Crystal & Symmetry & Case & Functional & Remark & Result \\
\hline
Ti$_{5}$Ge$_{3}$/β-Ga$_{2}$O$_{3}$(001) interface & - & - & ML-r²SCAN & - & interfacial energy σ -1.61 J/m² \\
rhombohedral Rh$_{16}$GaAl$_{7}$ (01$\bar{1}$5) surface & R$\bar{3}$m & - & ML-PBEsol & - & WF 4.82 eV \\
P-3m1 SrMg2As2(10-11) on F-43m SiC(110) & - & - & ML-r2SCAN+rVV10 with HSE06 band edges & - & valence-band offset (SrMg$_{2}$As$_{2}$ minus SiC) 0.76 eV \\
R-3m Sb(0001) on I41/amd ScVO4(110) & - & - & ML-r2SCAN+rVV10 with HSE06 band edges & this method failed a lab check & φ$_{Bn}$ 0.32 eV \\
orthorhombic SnPt$_{2}$Ba$_{2}$ & Immm & - & ML-r²SCAN & - & modulus of rigidity (G) 22.6 GPa \\
Zr$_{3}$Al electrode on a-Al$_{2}$O$_{3}$ & - & - & ML-r²SCAN & a learned potential made the glass & rigid work of separation 2.86 J/m² \\
CsMgInF6 & Imma & - & ML-HSE06 & - & predicted band gap 6.92 eV \\
cubic Al$_{3}$InSb$_{4}$ & P$\bar{4}$3m & Fe-on-Al substitution & an ML model of the study of a defect (r2SCAN+rVV10, against HSE06's band edges) & further charges may be stable & defect formation energy E$_{f}$ (E$_{F}$ at midgap, most favorable chemical potentials) 1.28 eV \\
ScRu/silicon(111) interface, with interfacial C & - & - & ML-r2SCAN with HSE06 band edges & this method failed a lab check & φ$_{Bn}$ 0.37 eV \\
IrSn/AlGaSb$_{2}$(110) interface & - & - & ML-r²SCAN & - & interfacial energy σ 0.38 J/m² \\
orthorhombic Co$_{4}$Sn$_{3}$P$_{4}$ (011) surface & Immm & - & ML-r²SCAN & - & E$_{surf}$ 0.84 J/m² \\
orthorhombic AlSiS & Cmcm & - & ML-HSE06, on the structure from r2SCAN & - & high-frequency dielectric constant (HSE06) 6.26 \\
amorphous Te$_{0.49}$Sb$_{0.28}$Ge$_{0.23}$ & - & - & ML-r2SCAN+rVV10 & a learned potential made the glass & density (d) 5.74 g cm⁻³ \\
rhombohedral TbOBr & R$\bar{3}$m & Br–Tb antisite pair, charge: 0 & ML-r²SCAN & - & defect formation energy E$_{form}$ of a closely spaced antisite pair 8.98 eV \\
Nd3Au3As4 & I-43d & - & ML-r²SCAN & without LO-TO splitting & maximum zone-center phonon frequency (no LO-TO splitting) 180 cm^-1 \\
titanium(0001) in contact with B-terminated aluminium diboride-type aluminum diboride (10$\bar{1}$4) & - & - & ML-r2SCAN+rVV10 & this method failed a lab check & work of separation 4.68 J/m² \\
trigonal bismuth(III) sulfide & P$\bar{3}$m1 & - & ML-r²SCAN & - & ion-clamped dielectric constant 11.0 \\
indium(101) contact to BaAu$_{2}$P$_{4}$(011) & - & - & ML-r2SCAN+rVV10 with HSE06 band edges & this method failed a lab check & φ$_{Bn}$ 0.42 eV \\
amorphous Sb92La8 oxynitride with 9% N & - & - & ML-HSE06 & a learned potential made the glass & predicted bandgap energy with band tails included 3.06 eV \\
Al$_{0.1875}$Ga$_{0.8125}$As$_{0.5625}$Sb$_{0.4375}$/gallium arsenide interface on InP(001) & - & - & ML-HSE06+SOC & this method failed a lab check & valence-band offset (Al$_{0.1875}$Ga$_{0.8125}$As$_{0.5625}$Sb$_{0.4375}$ minus GaAs) 0.10 eV \\
tetragonal ZnPd & P4/mmm & - & ML-r²SCAN & without LO-TO splitting & maximum zone-center phonon frequency (no LO-TO splitting) 202 cm^-1 \\
monolayer TiS3 on IrTe2 & - & - & ML-r2SCAN+rVV10 & - & unrelaxed W$_{sep}$ 0.33 J/m² \\
a-SiO$_{2}$/a-HfO$_{2}$ (oxide layer: 75% Dy + 25% Cs) & - & - & ML-r²SCAN & a learned potential made the glass; this method failed a lab check; the HfO2 is largely crystalline & Vth change -0.739 V \\
Sn$_{0.125}$Si$_{0.875}$/Ge$_{0.1875}$Si$_{0.8125}$ interface on Si(001) & - & - & ML-HSE06+SOC & this method failed a lab check & conduction-band offset (Si$_{0.8125}$Ge$_{0.1875}$ minus Si$_{0.875}$Sn$_{0.125}$) 0.09 eV \\